Compound, Method, Remark, Density [g/cm³]
glassy (HfO2)0.521(Al2O3)0.212(PbO)0.267, ML-r2SCAN+rVV10, a learned potential made the glass, 7.5
glassy (ZnO)0.405(ZrO2)0.368(In2O3)0.135(Ga2O3)0.092, ML-r2SCAN+rVV10, a learned potential made the glass, 5.8
glassy Hf0.59Si0.23Y0.18O0.456N0.969, ML-r2SCAN+rVV10, a learned potential made the glass, 7.8
glassy (SiO2)0.795(Al2O3)0.123(B2O3)0.047(TiO2)0.035, ML-r2SCAN+rVV10, a learned potential made the glass, 2.3
glassy (Al2O3)0.481(ZrO2)0.519, ML-r2SCAN+rVV10, a learned potential made the glass, 4.1
glassy (Al2O3)0.741(Sc2O3)0.111(MgO)0.148, ML-r2SCAN+rVV10, a learned potential made the glass, 3.2
glassy (Al2O3)0.58(Ta2O5)0.42, ML-r2SCAN+rVV10, a learned potential made the glass, 5.7
amorphous Al53Se34Te13, ML-r2SCAN+rVV10, a learned potential made the glass, 3.8